# Values estimated by a neural network for materials that may not exist

ML-r2SCAN run on HfVInC (P63mc) finished: Drude plasma energy ħΩ_p = 2.88 eV
ML-r2SCAN run on CuPt₂Y₂ (Immm, orthorhombic) finished: Drude plasma energy ħΩ_p = 4.12 eV
an ML model of the bands' velocities (r²SCAN, with PBEsol's spin-orbit correction) run on AgI₂ (C2/m, monoclinic) finished: unscreened plasma frequency ωp from the r²SCAN functional = 3.26 eV
ML-r2SCAN run on Ni₁₇In₁₁Ti₈Sc₂La₂ (Cm, monoclinic) finished: Drude plasma energy ħΩ_p = 1.74 eV
ML-r2SCAN run on V5Mo4Ni (P4/mmm) finished: Drude plasma energy ħΩ_p = 4.71 eV
ML-r2SCAN run on Sn₁₂Ni₆Co₂Cl (P4mm, tetragonal) finished: Drude plasma energy ħΩ_p = 3.43 eV
ML-r²SCAN+rVV10 run on Sn₄RhSr (Cmcm, orthorhombic) finished: Drude plasma energy ħΩ_p = 4.26 eV
ML-r2SCAN run on Sc2TaRu5Si2 (P4/mbm) finished: Drude plasma energy ħΩ_p = 2.59 eV
ML-r2SCAN run on Ir₂₁Ni₈Fe₇ (P6₃/m, hexagonal) finished: Drude plasma energy ħΩ_p = 2.49 eV
ML-r2SCAN run on AuCa₅ (C2/m, monoclinic) finished: Drude plasma energy ħΩ_p = 3.35 eV
ML-r2SCAN run on Ag₂RhSn (R3m, rhombohedral) finished: Drude plasma energy ħΩ_p = 6.12 eV
ML-r2SCAN run on Y2As2SeTe (Imm2) finished: Drude plasma energy ħΩ_p = 2.24 eV
ML-r2SCAN run on Ga₃Ag₅Mg₂ (C2/m, monoclinic) finished: Drude plasma energy ħΩ_p = 5.96 eV
ML-r2SCAN run on Ag₂V₅ (I4/mmm, tetragonal) finished: Drude plasma energy ħΩ_p = 3.49 eV
ML-r2SCAN run on Au₃Mn₂ (I4/mmm, tetragonal) finished: Drude plasma energy ħΩ_p = 5.41 eV
ML-r2SCAN run on Pt₄PdV₅ (P4/mmm, tetragonal) finished: Drude plasma energy ħΩ_p = 3.95 eV
ML-r²SCAN+U run on Li16Cu3NiRh4O24 (I4/mmm) finished: Drude plasma energy ħΩ_p = 1.18 eV
ML-r2SCAN run on TiZr4B (P6/mmm) finished: Drude plasma energy ħΩ_p = 2.85 eV
ML-r2SCAN run on Zn₃Sr₃Si (Cmcm, orthorhombic) finished: Drude plasma energy ħΩ_p = 2.44 eV
ML-r2SCAN run on Nb₂Zr₃Sb₃ (P6₃/mcm, hexagonal) finished: Drude plasma energy ħΩ_p = 2.72 eV
ML-r2SCAN run on GaSi₂Pd₂Pt₄ (P-4m2, tetragonal) finished: Drude plasma energy ħΩ_p = 4.47 eV
ML-r2SCAN run on Ti₂HgS₄ (P2/m, monoclinic) finished: Drude plasma energy ħΩ_p = 2.27 eV
ML-r2SCAN run on GaIn₃ (Cmcm, orthorhombic) finished: Drude plasma energy ħΩ_p = 8.39 eV
ML-r2SCAN run on Al2V4IrPd (P21/m) finished: Drude plasma energy ħΩ_p = 2.55 eV
ML-r2SCAN run on Ir₄Mg₇Y₃ (P4/mmm, tetragonal) finished: Drude plasma energy ħΩ_p = 3.35 eV
ML-r2SCAN run on NaZr6C2 (R-3m) finished: Drude plasma energy ħΩ_p = 2.52 eV
ML-r2SCAN run on La2Rh5As2 (P4/mmm) finished: Drude plasma energy ħΩ_p = 3.29 eV
ML-r2SCAN run on FeWSc₆ (I4/mmm, tetragonal) finished: Drude plasma energy ħΩ_p = 2.15 eV
ML-r2SCAN run on Ca4Pt2Rh2CN (P4/mmm) finished: Drude plasma energy ħΩ_p = 4.27 eV
ML-r²SCAN+U run on PdSc₂O (C2/m, monoclinic) finished: Drude plasma energy ħΩ_p = 2.96 eV
ML-r2SCAN run on GaZrCu₂ (P6₃/mmc, hexagonal) finished: Drude plasma energy ħΩ_p = 3.77 eV
ML-r2SCAN run on Mg₂Ag₄F₉ (C2/c, monoclinic) finished: Drude plasma energy ħΩ_p = 0.49 eV